Machine-learning estimates (not simulated directly):

CoBrF (P42/mmc) by ML-hybrid DFT (HSE06) => estimated VBM–CBM gap 3.91 eV
Ga$_2$Te$_3$ (P6$_1$, hexagonal) by ML-hybrid DFT (HSE06) => estimated VBM–CBM gap 1.43 eV
HfO(SO$_3$) (C2/c, monoclinic) by ML-hybrid DFT (HSE06) => estimated VBM–CBM gap 5.14 eV
Cs8NbTa14Se4 (C2) by ML-GW (G0W0@HSE06) => estimated VBM–CBM gap 0.31 eV
CsLa(NH$_2$)$_4$ (Cc, monoclinic) by ML-hybrid DFT (HSE06) => estimated VBM–CBM gap 4.03 eV
Na$_2$ZnSiTe$_4$ (I$\bar{4}$, tetragonal) by ML-hybrid DFT (HSE06) => estimated VBM–CBM gap 2.42 eV
BeS2 (C2/c) by ML-GW (G0W0@r²SCAN) => estimated VBM–CBM gap 3.08 eV
CoAuTe$_2$ (R$\bar{3}$m, rhombohedral) by ML-hybrid DFT (HSE06) => estimated VBM–CBM gap 0.05 eV
AgTlSb$_2$Se$_4$ (P$\bar{1}$, triclinic) by ML-hybrid DFT (HSE06) => estimated VBM–CBM gap 1.28 eV
BaUO$_4$ (Cmmm, orthorhombic) by ML-hybrid DFT (HSE06) => estimated VBM–CBM gap 3.85 eV
Co2B3Te3C3O22 (P-1) by ML-hybrid DFT (HSE06) => estimated VBM–CBM gap 3.43 eV
ScNbO$_4$ (P3$_1$21, trigonal) by ML-G0W0 with spin-orbit coupling => estimated VBM–CBM gap 6.91 eV
RbSrNpO$_4$ (I4mm, tetragonal) by ML-hybrid DFT (HSE06) => estimated VBM–CBM gap 2.74 eV
BaSn$_2$Te (P4/mmm, tetragonal) by ML-hybrid DFT (HSE06) => estimated VBM–CBM gap 0.00 eV
K6SeF12 (P21/m) by ML-hybrid DFT (HSE06) => estimated VBM–CBM gap 3.87 eV
Ba9Hg2Te9 (I4/mmm) by ML-DD-r²SCANH => estimated VBM–CBM gap 1.83 eV
Mg2Sn3Te8 (C2/m) by ML-HSE06+D3 => estimated VBM–CBM gap 0.06 eV
SnSiF6 (C2/c) by ML-hybrid DFT (HSE06) => estimated VBM–CBM gap 6.35 eV
Ca$_2$Ta$_6$V$_3$FeN$_{12}$ (Cmcm, orthorhombic) by ML-hybrid DFT (HSE06) => estimated VBM–CBM gap 0.00 eV
CuP4S3Br (Cmce) by ML-hybrid DFT (HSE06) => estimated VBM–CBM gap 2.67 eV
LaScI$_2$F$_4$ (C2, monoclinic) by ML-hybrid DFT (HSE06) => estimated VBM–CBM gap 3.87 eV
Cs$_4$V$_2$O$_7$ (P$\bar{3}$m1, trigonal) by ML-DD-r²SCANH with spin-orbit coupling => estimated VBM–CBM gap 6.96 eV
ScLuO$_3$ (Pnma, orthorhombic) by ML-DD-r²SCANH with spin-orbit coupling => estimated VBM–CBM gap 7.37 eV
LiPr$_2$(SiN$_2$)$_2$F$_3$ (C2/c, monoclinic) by ML-hybrid DFT (HSE06) (remark: 4f levels left out) => estimated VBM–CBM gap 4.17 eV